Within ML-HSE06, RbAcCdSe3 (rubidium actinium cadmium selenide) (space group #63) is found to have a high-frequency dielectric constant ε_∞ of 4.76.
Li3SiO5 (space group #34) was studied in ML-HSE06, where its high-frequency dielectric constant ε_∞ equals 2.38.
Sr3Ta2CuNi3Ir9O30 (space group #4) was studied in ML-r²SCAN+U and HSE06, where its high-frequency dielectric constant ε_∞ equals 6.70.
BaSi(BO3)2 (space group #167) was studied in ML-r²SCAN, where its high-frequency dielectric constant ε_∞ (r2SCAN) equals 3.03.
Within ML-r²SCAN, TaSiN3 (space group #29) is found to have a high-frequency dielectric constant ε_∞ of 7.48.
Hg2TiSeS2 (space group #12) was studied in ML-HSE06, where its high-frequency dielectric constant ε_∞ equals 9.2.
Within ML-r²SCAN, RbBa4Sb3O (space group #140) is found to have a high-frequency dielectric constant ε_∞ of 6.81.
YAl3Si33C34 (space group #20) was studied in ML-r²SCAN, where its high-frequency dielectric constant ε_∞ (r2SCAN) equals 7.36.
C14H18Cl2N2O2Ti (space group #9) was studied in ML-HSE06, where its high-frequency dielectric constant ε_∞ equals 2.84.
LiMoO2(PO4) (space group #14) was studied in ML-HSE06, where its high-frequency dielectric constant ε_∞ equals 3.22.
PdCoF5 (palladium cobalt fluoride) (space group #2) was studied in ML-HSE06, where its high-frequency dielectric constant ε_∞ equals 3.21.
Within ML-r²SCAN, Li3BO3 (space group P42/mnm) is found to have a high-frequency dielectric constant ε_∞ of 2.52.